formula & space group & case & theory & result \\
\hline
AsBa$_{3}$Cu$_{3}$KO$_{8}$ & #14 & (10$\bar{2}$) facet & ML-r2SCAN & E$_{vac}$ − E$_{VBM}$ 3.15 eV \\
Cu4In3AlSe8 & P1 & - & ML-r2SCAN & valence-band hole effective mass 0.85 m0 \\